These calculated values have been blurred a little, so none is exact

crystal, system, functional, (4+/3+) level relative to the valence band maximum [eV]
monoclinic HfO2, vacancy–vacancy complex (V(O)–V(O)), approximate HSE06 hybrid DFT, 3.04